Formula	Space group	Case	Theory	Remark	Result
ZnAl2S4 (110) [Fd-3m]/Al2Se3 (10-10) [P6_1] junction	-	-	ML-r2SCAN+rVV10	this method failed a lab check	work of interfacial separation 0.6 J m-2
a-Sb0.6Se0.31Si0.09	-	-	ML-r2SCAN+rVV10	a learned potential made the glass	formation energy per atom 0.0 eV atom⁻¹
interface of β-(Al0.75Ga0.25)2O3 with β-Al0.5In0.5GaO3 (substrate: β-Al1.25In0.25Ga0.5O3(010))	-	-	an ML model of a dielectric-dependent hybrid + spin-orbit coupling	this method failed a lab check	valence band offset (β-Al1.5Ga0.5O3 relative to β-Al0.5In0.5GaO3) -0.4 eV
Zn8Mg7SnO16(130)	No. 12	-	ML-r2SCAN	-	surface energy per unit area 0.8 J m-2
BeZn2P2(110)	No. 122	from the bulk band edges	ML-HSE06	-	valence band maximum below the vacuum level 5.2 eV
amorphous W92B8 oxynitride with 28% N	-	-	ML-r2SCAN with HSE06's shift	a learned potential made the glass; this method failed a lab check	estimated E_Tauc 3.3 eV
K4Ti2Cd2As4S11	C2	-	ML-r2SCANh	-	static dielectric constant ε0 10
Sc3GaO6	No. 146	lithium interstitial, Δμ at the growth limit of lowest defect ΔHf	ML-r2SCAN with HSE06 band edges	further charges may be stable	ΔHf (EF = E_VBM + Eg/2) 0.6 eV